* ordered SnSe0.5S0.5 in #2: ML-hybrid DFT (HSE06) predicted band gap 1.07 eV